In place of calculations or measurements, all entries below give a machine-learned model's estimate of what the named method would yield. Some random noise has been added.

As for Pd(001) on Pd-ended PdCoO2(0001) (delafossite structure) with 3.6e14 S atoms per square centimetre trapped beneath the film (remark: not checked against measurements), the work of separation (relaxed, with the impurity staying on whichever surface gives the lower energy) with estimated r2SCAN comes out at about 2.5 J/m2.
The entry for the interface between Ru(0001) and tugarinovite-type MoO2(010) containing C at an areal density of 9.9 nm^-2 (remark: not checked against measurements) records the estimated r2SCAN relaxed work of separation as 1.52 J/m².
Here the relaxed work of separation (cost per unit area of detaching the film, with the impurity on the more favourable face) for ζ-Fe2N-type W2C(111) coated with Au(111), with an amount of F equivalent to 1/2 ML at the boundary (remark: not checked against measurements) is given by estimated r2SCAN as 0.4 J/m2.
Here the work of separation (relaxed separated slabs minus the joined interface, per unit area, with the impurity on its preferred side) for an overlayer of In(101) on ZnO(11-20) (wurtzite structure) with F impurities at 8.6e14 cm⁻² at the buried interface (remark: not checked against measurements) is given by estimated r2SCAN as about 1.2 J/m².
The estimated r2SCAN interfacial work of separation for the RuAl(110)/YAlO3(100) (orthorhombic perovskite structure) interface with N at an areal density of 9.2 nm^-2 (remark: not checked against measurements) is about 1.18 J/m2.
Within the estimated r2SCAN approximation, the relaxed film-substrate work of separation for Ni(111) in contact with rock salt-type VN(110) across an interface containing an amount of O equivalent to 0.58 ML (remark: not checked against measurements) takes the value 0.70 J/m2.
